Surrogate-model predictions

Task: estimate the ML-estimated r2SCAN+rVV10 result for P41212 SiO2(001) on P42/mnm Bi2MgO6(100).
Answer: ideal work of separation (W_sep) 2 J/m²

Q: What does ML-estimated r2SCAN+rVV10 give for the orthorhombic CdP2(100)/tetragonal BaO2(001) interface?
A: The ideal work of separation (W_sep) is 0.51 J/m².

Q: What does ML-estimated r2SCAN+rVV10 give for the cubic YPd3(100)/cubic CdSe(100) interface (remark: this method failed a lab check: work of separation)?
A: The ideal work of separation (W_sep) is 1.68 J/m².

Q: What does ML-estimated r2SCAN+rVV10 give for the cubic LaH2(111)/cubic Pd(100) interface?
A: The ideal work of separation (W_sep) is 3.47 J/m².

Task: estimate the ML-estimated r2SCAN+rVV10 result for the tetragonal ThOS(001)/cubic Rb2S(111) interface.
Answer: ideal work of separation (W_sep) 0.23 J/m²

Task: estimate the ML-estimated r2SCAN+rVV10 result for the orthorhombic NiSi(111)/hexagonal Be(10-10) interface.
Answer: ideal work of separation (W_sep) 3.3 J/m²

Task: estimate the ML-estimated r2SCAN+rVV10 result for P6/mmm YCu5(10-10) on Fddd RuAl2(101) (remark: this method failed a lab check: work of separation).
Answer: ideal work of separation (W_sep) 2.89 J/m²

Q: What does ML-estimated r2SCAN+rVV10 give for Ag(001) on top of Sr-terminated orthorhombic perovskite-type SrSnO3(010) (remark: this method failed a lab check: a work of adhesion's change between two substrates)?
A: The separation work is 0.84 J/m².

Q: What does ML-estimated r2SCAN+rVV10 give for the tetragonal Bi2MgO6(110)/tetragonal HfGeO4(112) interface?
A: The ideal work of separation (W_sep) is 1.52 J/m².

Task: estimate the ML-estimated r2SCAN+rVV10 result for Pm-3m KMgH3(100) on I-4 ZnGa2Se4(001).
Answer: ideal work of separation (W_sep) 1.3 J/m²

Task: estimate the ML-estimated r2SCAN+rVV10 result for the orthorhombic InBr(010)/cubic K2PtCl6(100) interface.
Answer: ideal work of separation (W_sep) 0.31 J/m²

Task: estimate the ML-estimated r2SCAN+rVV10 result for P4/mmm CoPt(100) on R-3m SnSb2Te4(0001) (remark: this method failed a lab check: work of separation).
Answer: ideal work of separation (W_sep) 2.12 J/m²